All results below come from a machine-learned surrogate that estimates what the named method would give; none is a calculation or measurement. Some random noise has been added.

Note that the ML-estimated HSE06 hybrid DFT binding energy (positive if they attract) (between neutral defects) for Agᵢ-Va_Sc in cubic scandia (Ia3̄) is 7.5 eV.
[ML-estimated HSE06 hybrid DFT] The binding energy (positive if they attract) (between neutral defects) for a nearest-neighbor Cd_Si–Sc_Si pair in quartz (SiO2) (P3221, No. 154) is 0.5 eV.
ML-estimated HSE06 hybrid DFT puts the E_bind (neutral defects, > 0 is attractive) for Cu on Al's site next to Fe on Al's site in α-Al2O3 (R-3c) at 0.65 eV.
As for an interstitial tantalum atom complexed with a substitutional molybdenum impurity at the indium site in bixbyite In2O3 (Ia-3, #206), the binding energy (positive if they attract) (between neutral defects) with ML-estimated HSE06 hybrid DFT comes out at about -0.53 eV.
Density functional theory with ML-estimated HSE06 hybrid DFT puts the binding energy (positive if they attract) (between neutral defects) for a Nᵢ-Si(Zn) pair in cubic zinc(II) selenide at about 3.5 eV.
With ML-estimated HSE06 hybrid DFT, the binding energy for neutral defects (positive means attraction) for Ni on C's site next to Ru on C's site in C (Fd-3m) is about 0.8 eV.
For a Pd–Bi defect pair (Pd$_{i}$–Bi$_{F}$) in fluorite calcium fluoride, the E$_{b}$ for neutral pair from neutral constituents (positive means attraction) expected from ML-estimated HSE06 hybrid DFT is about 5.7 eV.
For N on Se's site next to interstitial Pd in 2H-WSe2 (P63/mmc), the binding energy Eb for neutral defects (positive means attraction) expected from ML-estimated HSE06 hybrid DFT is 2.0 eV.
We consider Pd on B's site next to interstitial B in BN (F-43m), for which the ML-estimated HSE06 hybrid DFT Eb for neutral defects (energy released on pairing) is 1.8 eV.
We report the ML-estimated HSE06 hybrid DFT binding energy (energy released when two neutral defects form a neutral pair) for substitutional Se on the Mo site and Se occupying one Mo site on neighbouring sites in 1L MoTe2 as 1.0 eV.
The ML-estimated HSE06 hybrid DFT prediction for the binding energy (positive if they attract) (between neutral defects) of W incorporated on the Si sublattice paired with F incorporated on the C sublattice in zinc blende SiC is about 2.1 eV.
